Machine-learning estimates, not calculations

β-Ga2O3 [C2/m], complex of zinc substituting for gallium and a K_i interstitial by ML-predicted HSE06 (remark: shallow levels aren't counted) => energy of the +2/+1 transition above the valence band top 0.38 eV
zinc-blende ZnSe, V_Se-Mn_i complex by ML-predicted HSE06 => binding energy with the Fermi level at the conduction band's bottom 1.74 eV
zinc-blende GaAs, single Mn interstitial as a nearest neighbour of one In atom in place of a host Ga atom by ML-estimated HSE06 (remark: shallow levels aren't counted) => transition level above valence band (+1/0) 0.88 eV
wurtzite GaN, Ag_Ga substitution next to interstitial F by ML-estimated HSE06 => binding energy (attraction positive) for Ag_Ga(-1) + F_i(-1) → Ag_Ga–F_i(-2) 0.2 eV
InP, H in interstitial configuration in the -1 charge state, zinc-blende by estimated r2SCAN => kinetic barrier to long-range diffusion 1.09 eV
h-BN, B on N's site next to Ba on B's site by ML-HSE06 (remark: shallow levels aren't counted) => +2/+1 thermodynamic level (from VBM) 0.93 eV
hexagonal La2O3, Cr_i-Na_i pair by ML-HSE06 => binding energy (positive if they attract) (between neutral defects) 0.73 eV
Hf0.5Zr0.5O2 in hafnia's polar orthorhombic form, with Hf and Zr in alternate (001) planes, nearest-neighbor pair of Mg in place of one Hf atom and Ca replacing a Zr atom by surrogate HSE06 => binding energy of the complex formed via Ca_Zr(0) + Mg_Hf(+1) → Ca_Zr–Mg_Hf(+1) 1.24 eV
zinc-blende SiGe, O on Ge's site next to interstitial Li, an ordered alloy by ML-estimated HSE06 (remark: shallow levels aren't counted) => ε(0/-1) above the valence band maximum 0.68 eV
diamond cubic Si [Fd-3m], complex of Sb in place of one Si atom and a Na_i interstitial by ML-predicted HSE06 (remark: shallow levels aren't counted) => +2/0 level relative to the VBM 0.98 eV
zinc-blende ZnS [F-43m], 1NN complex of Re substituting for Zn with the Be interstitial by ML-HSE06 => pair binding energy (Re_Zn(+1) + Be_i(+2) → Re_Zn–Be_i(+3)) -0.8 eV
monoclinic ZrO2, nearest-neighbour configuration of a single Cl atom replacing O and substitutional Se on the O site by surrogate HSE06 => binding energy when E_F lies at the conduction band's bottom 0.55 eV
3C-GaP, complex of a Cd atom occupying a Ga site and In at a Ga site by ML-HSE06 => E_B (neutral) -0.01 eV
anatase TiO2, complex of P replacing a Ti atom and P in place of one Ti atom by ML-HSE06 => fixed-charge binding energy (q = 0) 0.65 eV
In2O3, interstitial W with charge +4, bixbyite by surrogate HSE06 => hopping barrier for long-range diffusion 1.68 eV
3C-SiC [F-43m], interstitial O beside S in place of one Si atom by surrogate HSE06 (remark: shallow levels aren't counted) => (+1/0) level measured from the valence band maximum 1.76 eV
zinc-blende CdTe, interstitial Be [+2] by estimated HSE06 => migration enthalpy 0.65 eV
alpha-Al2O3 [R-3c], nearest-neighbor pair of tin at an aluminum site and silver replacing an aluminum atom by ML-HSE06 => binding energy evaluated at mid-gap 1.11 eV
cubic Y2O3 [Ia-3], Cl_O substitution next to the yttrium vacancy by surrogate HSE06 (remark: shallow levels aren't counted) => +1/0 level relative to the VBM 1.22 eV
rhombohedral LaAlO3, nearest-neighbor pair of a Sn_Al substitution and substitutional niobium on the aluminum sublattice by estimated HSE06 (remark: shallow levels aren't counted) => 0/-1 charge-state transition energy above the VBM 5.32 eV
quartz-type GeO2, Mg_Ge substitution paired with a sodium atom at an interstitial site by ML-predicted HSE06 => binding energy of the neutral pair 4.36 eV
wurtzite AlN [P63mc], first-neighbour pair formed by one P atom in place of a host Al atom and the Br-on-N substitution by ML-estimated HSE06 (remark: shallow levels aren't counted) => transition level above valence band (+4/+2) 2.4 eV
InGaZnO4 [P2/m], Nb_Zn-Ta_Zn complex, an ordered alloy by ML-HSE06 => binding energy (positive if they attract) (Nb_Zn(+3) + Ta_Zn(+3) → Nb_Zn–Ta_Zn(+6)) -1.95 eV
rock-salt MgO, single B atom replacing Mg and As substituting for O on neighbouring sites by surrogate HSE06 (remark: shallow levels aren't counted) => +1/0 ionization level above the VBM 2.35 eV